Predictions of a model fitted to DFT for materials that may not exist (not simulated directly)

| Formula | Symmetry | Functional | Result |
|---|---|---|---|
| GdScO3 | R32 | ML-DFT-r2SCAN | shear modulus 68 GPa |
| interface between Au and GaN(10-10) | - | ML-DFT-r2SCAN | interface energy 1.50 J m-2 |
| LiBr(100) deposited on Ta3N5(110) | - | ML-r2SCAN+rVV10 with HSE06 band edges | valence band discontinuity ΔEv (positive if higher in LiBr) -0.98 eV |
| triclinic LiSr3Sc(010) | P-1, No. 2 | ML-DFT-r2SCAN | surface formation energy 0.43 J m-2 |